Estimates for ideal, clean interfaces

tetragonal Sr4P2O(101) on a trigonal CaZn2As2(0001) substrate was studied in ML-predicted r2SCAN+rVV10, where its ideal work of separation equals 1.1 J m-2.